- PGe (Pnma), (011) surface: ML-DFT-r2SCAN E_surf 0.39 J/m2
- La8Sn5Se (I-4), (101) surface: ML-DFT-r2SCAN E_surf 0.87 J/m2
- LiGdS2 (R-3m), (01-15) surface: ML-DFT-r2SCAN E_surf 0.51 J/m2
- BaCo9Al4(001) surface (I4/mcm): ML-DFT-r2SCAN E_surf 1.42 J/m2
- Ti3SnB(111) surface (Pm-3m): ML-DFT-r2SCAN E_surf 2.17 J/m2
- Y2In3Al3 (P3), (0001) surface: ML-DFT-r2SCAN E_surf 0.92 J/m2
- Ba2Sr6Ni(110) surface (Fm-3m): ML-DFT-r2SCAN E_surf 0.37 J/m2
- AlTaN2(10-11) surface (R-3m): ML-DFT-r2SCAN E_surf 1.63 J/m2
- Zr3HfO8(111) surface (P1): ML-DFT-r2SCAN E_surf 1.30 J/m2
- Co3Al2Ge4 (P-3m1), (0001) surface: ML-DFT-r2SCAN E_surf 0.85 J/m2
- SiH2BrF (P21), (001) surface: ML-r2SCAN+rVV10 E_surf 0.08 J/m2
- Ba4Zn(111) surface (Pm-3m): ML-DFT-r2SCAN E_surf 0.34 J/m2
- AlV14N15(10-110) surface (R-3m): ML-r2SCAN+rVV10 E_surf 2.78 J/m2
- copper chromate(112) surface (Cmcm): ML-r2SCAN+U E_surf 0.47 J/m2
- InCu2Sb(105) surface (I-42d): ML-DFT-PBEsol E_surf 0.75 J/m2
- BaCaAlTaO6(331) surface (F-43m): ML-DFT-r2SCAN E_surf 1.38 J/m2